Surrogate-model predictions

HfB12(111)/ZrNi3(0001) interface / estimated r2SCAN+rVV10 / work of separation 5.72 J/m²
Sb(0001)/Y3TaO7(110) interface / estimated r2SCAN+rVV10 (remark: this method failed a lab check: work of separation) / work of separation 0.4 J/m²
hexagonal C(0001)/NdHg(111) interface / estimated r2SCAN+rVV10 / work of separation 0.68 J/m²
Fm-3m NbN(100) on P6/mmm YB2(10-11) / estimated r2SCAN+rVV10 / work of separation 2.34 J/m²
SnSe2(0001)/RbErO2(10-14) interface / estimated r2SCAN+rVV10 / work of separation 0.44 J/m²
NbSe2(0001)/ZrGeO4(112) interface / estimated r2SCAN+rVV10 (remark: this method failed a lab check: work of separation) / work of separation 0.45 J/m²
BaAg2(011)/NiSi3P4(101) interface / estimated r2SCAN+rVV10 (remark: this method failed a lab check: work of separation) / work of separation 1.56 J/m²
NiGe(101)/BaTiSi3O9(0001) interface / estimated r2SCAN+rVV10 (remark: this method failed a lab check: work of separation) / work of separation 1.12 J/m²
Ir3Si(101)/SrPd5(0001) interface / estimated r2SCAN+rVV10 / work of separation 4.04 J/m²
Y4C5(010)/Cu2GeS3(010) interface / estimated r2SCAN+rVV10 (remark: this method failed a lab check: work of separation) / work of separation 2.07 J/m²
Nb(110)/SnO(001) interface / estimated r2SCAN+rVV10 (remark: this method failed a lab check: work of separation) / work of separation 1.47 J/m²
fluorite-type CdF2(111) with a Pt3Sn(111) overlayer / estimated r2SCAN+rVV10 (remark: this method failed a lab check: a work of adhesion's change between two substrates) / work of separation 0.72 J/m²
P4132 Mo3Al2C(100) on P4/nmm LaOBr(001) / estimated r2SCAN+rVV10 (remark: this method failed a lab check: work of separation) / work of separation 0.49 J/m²
AcH2(111)/Co2Al9(101) interface / estimated r2SCAN+rVV10 / work of separation 1.69 J/m²
SrS(100)/LaAsTe(101) interface / estimated r2SCAN+rVV10 / work of separation 0.6 J/m²
Pa-3 PdAs2(100) on I-4 Cu2ZnGeTe4(001) / estimated r2SCAN+rVV10 (remark: this method failed a lab check: work of separation) / work of separation 1.06 J/m²